Surrogate-model predictions

surrogate HSE06 predicts that P on O's site next to interstitial Na in α-Al2O3 has a binding energy of the pair in charge state +2 of 0.04 eV.
ML-estimated HSE06 gives Na at a Zn site beside N replacing a Te atom in cubic ZnTe a binding energy in the neutral charge state of 0.34 eV.